formula, functional, remark, Vth change [V]
amorphous SiO2/HfO2 with a dipole layer of Hg oxide (3.6×10¹⁴ cations/cm²), ML-r²SCAN, a learned potential made the glass; this method failed a lab check; the HfO2 is largely crystalline, -0.66